ML-r2SCAN+rVV10 with HSE06 band edges gives In on Cd's site in Cd2SeS [P3m1] (remark: further charges may be stable) a (+1/0) defect level above the top of the valence band of 1.7 eV. ML-r²SCAN predicts that Nd3Ga5O12 garnet (remark: without LO-TO splitting) has a highest optical phonon frequency at Γ of 722 cm⁻¹. ML-r2SCAN+rVV10 gives amorphous Ge57Te17Ti17Zn9 oxide (remark: a learned potential made the glass) an energy of formation from the elements of -1.9 eV/atom. ML-HSE06 with spin–orbit coupling predicts that In0.3125Al0.3125Ga0.375As0.75Sb0.25/Ga0.0625In0.9375P, strained to InP (001) (remark: this method failed a lab check) has a conduction band step from the first layer to the second layer of -0.2 eV.